Estimates, from a fitted model

For each compound: ML-estimated average atomic volume [Å³]; ML-estimated modulus of compression [GPa]
MgCl2F8 | 14.96 13.5
Sc₆Te₂Ga | 22.9 69
SrBi2Se4 | 28.9 42.0
MgNiCu₂ | 12.97 116
Lu₅P₃F | 19.68 105
Ba₃In₄Ni₄ | 24.6 51
Ta0.14Ti0.86B2 | 8.65 256
GdCoW₂O₈ | 12.09 140
Eu₄P₂O (I4/mmm, tetragonal) | 25.4 58
Ba₄SmB₃O₁₀ (Cm, monoclinic) | 15.40 76
Ca₂H₂Hg₂S₂O₁₁ | 12.32 63
Na₀.₉₉K₀.₀₁NdGa₄S₈ (Fddd, orthorhombic) | 22.1 45.0
FeBi₂S₄ (C2/m, monoclinic) | 23.1 39.8
Rb₉Mg₆C₈O₂₄F₅ | 14.00 49.8
Sn₂H₃GePO₃Br₂ | 18.18 20.4
Sc₂SO | 14.10 140
LiIn₅H₂Se₉ (P2₁/c, monoclinic) | 25.2 26.1
Ba₃GaS₄I | 29.5 37.8
MgHg(SeCN)₄ | 21.8 12.5
HoPdAs | 19.02 114
FeRu2C10IO10 | 18.23 19.5
Ba₂Tl₂Te₅ | 36.8 25.1
Cs₂PtN₄Cl₂O₈ | 18.69 15.9
Rb₂CdSi₃S₈ | 25.5 23.0